Surrogate-model predictions

* W(110) (Im-3m) grown on TaNi3(001) (Pmmn): ML-predicted r2SCAN+rVV10 work per unit area to separate the interface into two free surfaces 5.1 J/m²
* Gd3GaO6(110) (Cmc21) grown on Ca2Al2O5(010) (Ima2): ML-predicted r2SCAN+rVV10 work per unit area to separate the interface into two free surfaces 2.1 J/m²